Surrogate-model predictions

LaSe(100) deposited on Si(100) | surrogate r2SCAN+rVV10 (remark: this method failed a lab check: work of separation) | ideal work of separation: 1.7 J/m^2
BeAl2O4(100) deposited on ZnCN2(100) | surrogate r2SCAN+rVV10 | ideal work of separation: 1.57 J/m^2
P42/nmc ZrO2(001) on Fd-3m Ge(111) | surrogate r2SCAN+rVV10 | ideal work of separation: 0.8 J/m^2
K2PtS2(001) deposited on Ca2Ta2O7(110) | surrogate r2SCAN+rVV10 | ideal work of separation: 0.53 J/m^2
NdSF(001) deposited on MgAs4(101) | surrogate r2SCAN+rVV10 | ideal work of separation: 0.65 J/m^2
Mo3Te4(10-11) deposited on Nb2C(100) | surrogate r2SCAN+rVV10 | ideal work of separation: 2.32 J/m^2
Ag2ZnSnS4(001) deposited on Bi2O3(10-1) | surrogate r2SCAN+rVV10 | ideal work of separation: 0.62 J/m^2
Zr(0001) deposited on KMgF3(100) | surrogate r2SCAN+rVV10 (remark: this method failed a lab check: work of separation) | ideal work of separation: 0.84 J/m^2
Fd-3m YRh2(100) on P-3m1 Sb2Te(0001) | surrogate r2SCAN+rVV10 | ideal work of separation: 2.52 J/m^2
P-421c Pd4S(001) on I4/mmm Pt2Si(100) | surrogate r2SCAN+rVV10 | ideal work of separation: 3.42 J/m^2
ScB2(11-20) deposited on Zr2Si(101) | surrogate r2SCAN+rVV10 | ideal work of separation: 3.22 J/m^2
Ir2P(110) deposited on LiCoO2(10-14) | surrogate r2SCAN+rVV10 (remark: this method failed a lab check: work of separation) | ideal work of separation: 1.52 J/m^2
Pt2Ge3(100) deposited on MgV2O6(001) | surrogate r2SCAN+rVV10 (remark: this method failed a lab check: work of separation) | ideal work of separation: 0.72 J/m^2
CuAl(001) deposited on CoGa3(001) | surrogate r2SCAN+rVV10 | ideal work of separation: 2.62 J/m^2
CrB4(001) deposited on DyH2(111) | surrogate r2SCAN+rVV10 | ideal work of separation: 2.72 J/m^2
ScB2(10-11) deposited on TaNi2(112) | surrogate r2SCAN+rVV10 | ideal work of separation: 4.26 J/m^2
TiAlN2(001) [rock salt (100)] deposited on Ni3Sn4(100) | surrogate r2SCAN+rVV10 | ideal work of separation: 2.52 J/m^2
W2B(001) deposited on Au2O3(010) | surrogate r2SCAN+rVV10 (remark: this method failed a lab check: work of separation) | ideal work of separation: 6.51 J/m^2
CrB(010) deposited on Pt2Si(101) | surrogate r2SCAN+rVV10 | ideal work of separation: 3.68 J/m^2
Nb3Te4(10-10) deposited on NbFeSb(110) | surrogate r2SCAN+rVV10 (remark: this method failed a lab check: work of separation) | ideal work of separation: 1.63 J/m^2
Nb(110) deposited on Y3GaO6(110) | surrogate r2SCAN+rVV10 (remark: this method failed a lab check: work of separation) | ideal work of separation: 1.46 J/m^2
Pnma Co2Si(100) on Cmcm NaAlF4(010) | surrogate r2SCAN+rVV10 (remark: this method failed a lab check: work of separation) | ideal work of separation: 0.56 J/m^2
Ta5B6(111) deposited on BeO(10-10) | surrogate r2SCAN+rVV10 (remark: this method failed a lab check: work of separation) | ideal work of separation: 1.51 J/m^2
P6/mmm YCu5(10-10) on P6/mmm YB2(10-10) | surrogate r2SCAN+rVV10 | ideal work of separation: 4.23 J/m^2